Surrogate-model predictions

* Cu(111)/YB-terminated YB₂(112̄1) stack: ML-predicted r²SCAN+rVV10 (remark: this method has passed no lab check, and failed one on pairs that react) work of separation 2.9 J m⁻²
* PbTiO₃(100) [P4mm]/NaBr(110) [Fm3̄m] stack: ML-predicted r²SCAN+rVV10 work of separation 0.8 J m⁻²
* Pd(001)/Sn-terminated SrSnO₃(010) stack: ML-predicted r²SCAN+rVV10 (remark: this method failed a lab check: a work of adhesion's change between two substrates) work of separation 1.9 J m⁻²
* Fe₃Al₂Si₄(021) [Cmcm]/Cr(110) [Im3̄m] stack: ML-predicted r²SCAN+rVV10 work of separation 4 J m⁻²
* ZrC(100) [Fm3̄m]/Sb₂Se₃(100) [Pnma] stack: ML-predicted r²SCAN+rVV10 (remark: this method failed a lab check: work of separation) work of separation 0.6 J m⁻²
* Fm-3m LiH(100) on Fm-3m SnF3(100): ML-predicted r²SCAN+rVV10 work of separation 0.5 J m⁻²
* Ag(001) on TiSi(110) (FeB structure): ML-predicted r²SCAN+rVV10 (remark: this method has passed no lab check, and failed one on pairs that react) work of separation 2 J m⁻²
* Ni₃B(010) [Pnma]/YCu₅(0001) [P6/mmm] stack: ML-predicted r²SCAN+rVV10 work of separation 4.5 J m⁻²